Predictions of a model fitted to DFT:

(101) SrCa2GeSe4 surface (space group P2/m), from the bulk band edges by ML-r2SCAN+rVV10 -> valence band maximum below the vacuum level 4.6 eV
amorphous Sb13Se87 by ML-HSE (remark: a learned potential made the glass) -> predicted band gap excluding tail states 1.8 eV
Pd5Co15C4 (space group P4/m) by ML-r²SCAN -> predicted band gap Eg 0.0 eV
melt-quenched amorphous 65.5SrO·14.9Al2O3·19.5SiO2 by ML-HSE (remark: a learned potential made the glass) -> predicted energy gap including band tails 4.7 eV
GaP (space group P63mc), sulfur-for-phosphorus substitution, at the allowed chemical potentials that minimize its formation energy by ML-r2SCAN with HSE06 band edges (remark: further charges may be stable) -> energy of defect formation with the Fermi level at the gap centre 0.5 eV
PaAlO4 (space group I41/amd) by ML-r²SCAN -> predicted band gap Eg 3.1 eV
Mg2Fe2CuPd7 (space group I4/m) by ML-r²SCAN -> plasma energy 4.4 eV
(20-21) TiCl surface (space group P63/mmc) by ML-GGA-PBEsol -> specific surface energy 0.4 J/m^2
KTaO3/LaIn0.25Al0.75O3 heterojunction, (001) orientation, at the in-plane lattice constant of KTa0.25Sb0.75O3 by an ML model of a dielectric-dependent hybrid with spin–orbit coupling (remark: this method failed a lab check) -> hole barrier from KTaO3 into LaAl0.75In0.25O3 -0.1 eV
RbTlO2 (space group R-3m), (10-11) surface, from the bulk band edges by ML-HSE -> valence band maximum below the vacuum level 4.4 eV
(0001) Pt7Ca3B2 surface (space group R-3m) by ML-r²SCAN -> vacuum work function 2.9 eV
Cr2Se (space group P4/nmm) by ML-rev-vdW-DF2 -> E_form -0.1 eV atom⁻¹